# Predictions of a model fitted to DFT for materials that may not exist

ML-r2SCAN+rVV10 run on amorphous S41Si14Te45 (remark: a learned potential made the glass) finished: Young's modulus E = 15.9 GPa
ML-r²SCAN run on amorphous Zr38Y45W17 (remark: a learned potential made the glass; the modulus is about 15% above a fully relaxed glass's) finished: Young's modulus E = 52.5 GPa
ML-r2SCAN+rVV10 run on amorphous In37Al23Si22Ca18 oxide (remark: a learned potential made the glass) finished: Young's modulus E = 93 GPa
ML-r2SCAN+rVV10 run on amorphous Hf69Fe19Si12 oxide (remark: a learned potential made the glass) finished: Young's modulus E = 127 GPa
ML-r²SCAN run on amorphous Co58B19Al23 (remark: a learned potential made the glass; the modulus is about 15% above a fully relaxed glass's) finished: Young's modulus E = 179 GPa
ML-r2SCAN+rVV10 run on amorphous In20S80 (remark: a learned potential made the glass) finished: Young's modulus E = 21.2 GPa
ML-r²SCAN run on amorphous Fe77B14Ta9 (remark: a learned potential made the glass; the modulus is about 15% above a fully relaxed glass's) finished: Young's modulus E = 161 GPa
ML-r2SCAN+rVV10 run on amorphous 51SiO2·49HfO2 (remark: a learned potential made the glass) finished: Young's modulus E = 89 GPa
ML-r2SCAN+rVV10 run on amorphous As26Ga18Se56 (remark: a learned potential made the glass) finished: Young's modulus E = 22.8 GPa
ML-r2SCAN+rVV10 run on amorphous Ge26Sb8Se66 (remark: a learned potential made the glass) finished: Young's modulus E = 15.6 GPa
ML-r2SCAN+rVV10 run on amorphous 45Ga2O3·21.7In2O3·33.3SnO2 (remark: a learned potential made the glass) finished: Young's modulus E = 120 GPa
ML-r²SCAN run on Ti72Si28 glass (remark: a learned potential made the glass; the modulus is about 15% above a fully relaxed glass's) finished: Young's modulus E = 142 GPa
ML-r2SCAN+rVV10 run on amorphous In18Te65S9Se8 (remark: a learned potential made the glass) finished: Young's modulus E = 22.6 GPa
ML-r2SCAN+rVV10 run on amorphous 68.1Ta2O5-27.6HfO2-4.3La2O3 (mol%) (remark: a learned potential made the glass) finished: Young's modulus E = 96 GPa
ML-r2SCAN+rVV10 run on Al62C38 glass (density 2.564 g/cm³) (remark: a learned potential made the glass) finished: Young's modulus E = 199 GPa
ML-r2SCAN+rVV10 run on amorphous Si0.86Al0.08Ba0.06O0.636N0.843 (remark: a learned potential made the glass) finished: Young's modulus E = 155 GPa
ML-r2SCAN+rVV10 run on amorphous 27.4Ga2O3-49.7SnO2-22.9SiO2 (mol%) (remark: a learned potential made the glass) finished: Young's modulus E = 111 GPa
ML-r2SCAN+rVV10 run on amorphous 30.7Al2O3-47.1ZrO2-22.2TiO2 (mol%) (remark: a learned potential made the glass) finished: Young's modulus E = 143 GPa
ML-r2SCAN+rVV10 run on amorphous In21Ge24S55 (remark: a learned potential made the glass) finished: Young's modulus E = 36.6 GPa
ML-r2SCAN+rVV10 run on amorphous 52Ga2O3·48In2O3 (remark: a learned potential made the glass) finished: Young's modulus E = 113 GPa
ML-r²SCAN run on Ta79Si21 glass (remark: a learned potential made the glass; the modulus is about 15% above a fully relaxed glass's) finished: Young's modulus E = 180 GPa
ML-r2SCAN+rVV10 run on amorphous Sb41As16S43 (remark: a learned potential made the glass) finished: Young's modulus E = 22.2 GPa
ML-r2SCAN+rVV10 run on amorphous Si63Ba26Nb11 oxynitride with 36% N (remark: a learned potential made the glass) finished: Young's modulus E = 81 GPa
ML-r2SCAN+rVV10 run on amorphous La64Si16Ni13Nb7 oxynitride with 23% N (remark: a learned potential made the glass) finished: Young's modulus E = 83 GPa
ML-r2SCAN+rVV10 run on amorphous 75.8SiO2-14.3Y2O3-9.9Al2O3 (mol%) (remark: a learned potential made the glass) finished: Young's modulus E = 83 GPa
ML-r2SCAN+rVV10 run on amorphous 68.1La2O3-23TiO2-8.8Nb2O5 (mol%) (remark: a learned potential made the glass) finished: Young's modulus E = 83 GPa
ML-r2SCAN+rVV10 run on amorphous Ge18Sb21Ga14Se47 (remark: a learned potential made the glass) finished: Young's modulus E = 30.5 GPa
ML-r²SCAN run on Fe63B8Si17Y12 glass (remark: a learned potential made the glass; the modulus is about 15% above a fully relaxed glass's) finished: Young's modulus E = 121 GPa
ML-r2SCAN+rVV10 run on amorphous As41Ge18S30Te11 (remark: a learned potential made the glass) finished: Young's modulus E = 23.1 GPa
ML-r2SCAN+rVV10 run on amorphous Si52Sc48 oxide (remark: a learned potential made the glass) finished: Young's modulus E = 90 GPa
ML-r2SCAN+rVV10 run on amorphous 74.1Al2O3-11.1La2O3-14.8SiO2 (mol%) (remark: a learned potential made the glass) finished: Young's modulus E = 128 GPa
ML-r2SCAN+rVV10 run on amorphous 31.6Ta2O5-53.9TiO2-14.5ZrO2 (mol%) (remark: a learned potential made the glass) finished: Young's modulus E = 104 GPa